Estimates, from a fitted model

# ML-estimated Debye temperature [K]; ML-estimated heat conductivity [W/(m K)]; ML-estimated hardness [GPa]; ML-estimated volume per atom [Å³]
Cl2NbSi | 275, 4.91, 3.2, 21
NiSbTi2 | 330, 12.8, 5.8, 16.8
BaFe2Te3 | 169, 1.43, 1.2, 29
SeW3 | 241, 10.5, 6.7, 16.6
AsLaOPd | 259, 3.13, 4.0, 18.6
Hg0.5Cd0.5Br2 | 118, 0.53, 0.43, 31
Cu4InZn | 284, 74, 5.2, 13.7
Mo2Re2Te8V2 | 165, 2.67, 2.8, 24
Cu2SbSe3 | 221, 2.25, 1.8, 23
ordered In1.5Al0.5Te (Fd-3m) | 167, 3.45, 1.6, 30
CuIr2Te3.91S0.09 | 160, 3.46, 3.0, 23
AlRh2Zr | 346, 27.8, 7.8, 15.4
CaV3 | 288, 9.8, 2.8, 18.5
PbY2Zn5 | 286, 17.5, 4.0, 19.9
AgSb3 | 177, 11.3, 1.7, 27
Dy5Pd2Sn4 | 249, 6.6, 3.7, 24
Ge3Se | 234, 6.8, 2.5, 23
NbNiS5 | 306, 3.21, 4.3, 18.6
As2Pd2Sm (I4/mmm) | 257, 18.8, 2.6, 18.2
LaRu0.8W1.2 | 187, 10.9, 5.4, 21
As7Eu3Na3Ni6 | 230, 10.5, 3.5, 19.6
Sr3Ta2MnO9 | 412, 2.10, 8, 13.2
Rh3Sb14 | 235, 3.78, 3.7, 25
FeSbTe | 356, 4.84, 5.0, 21
Nb19.992Mo0.408Ru5.7Ge3.9 | 404, 13.0, 10, 16.6
Mn1.56Sn2.44 | 259, 8.0, 2.5, 19.8
AsCsNi | 164, 4.21, 2.6, 29
Al8YZn4 | 447, 33.0, 6.5, 17.1
B2ClLaPt2 | 303, 13.1, 7.2, 15.9
Xe0.97Mn0.03 | 69.5, 2.10, 0.33, 57
As2Se5 | 159, 1.33, 0.48, 27
BaO6Sr2W | 325, 1.54, 5.8, 15.4